# Approximate values from a learned model for known or invented materials

crystal; symmetry; functional; result
InTi6O11; I-4; ML-r2SCAN+U; orientation-averaged linear expansion coefficient α(300 K) 7.4 ppm/°C
LiSc3S4; C2/m; ML-r2SCAN, quasi-harmonic to first order; αV/3 at room temperature (r2SCAN) 15.3 ppm/°C
ScMgNiRu; F-43m; ML-DFT-r2SCAN; orientation-averaged linear expansion coefficient α(300 K) 10.9 ppm/°C
CaMg2; Fd-3m; ML-r2SCAN, quasi-harmonic to first order; αV/3 at room temperature (r2SCAN) 19.3 ppm/°C
Au19Ge12; P3; ML-r2SCAN, quasi-harmonic to first order; αV/3 at room temperature (r2SCAN) 16.4 ppm/°C
Mg2Rh; I4/mmm; ML-DFT-r2SCAN; orientation-averaged linear expansion coefficient α(300 K) 13.4 ppm/°C
Na2Y14O23; Pmma; ML-DFT-r2SCAN; orientation-averaged linear expansion coefficient α(300 K) 7.9 ppm/°C
Mg3AgAu2; P-3m1; ML-r2SCAN, quasi-harmonic to first order; αV/3 at room temperature (r2SCAN) 19.4 ppm/°C
Ru7OsO16; Immm; ML-DFT-r2SCAN; orientation-averaged linear expansion coefficient α(300 K) 4.4 ppm/°C
KBaInP2; Pbcm; ML-r2SCAN, quasi-harmonic to first order; αV/3 at room temperature (r2SCAN) 17.6 ppm/°C
Cu2GeSe3; Imm2; ML-DFT-r2SCAN; orientation-averaged linear expansion coefficient α(300 K) 11.5 ppm/°C
PoO2; Pbcn; ML-r2SCAN, quasi-harmonic to first order; αV/3 at room temperature (r2SCAN) 10.8 ppm/°C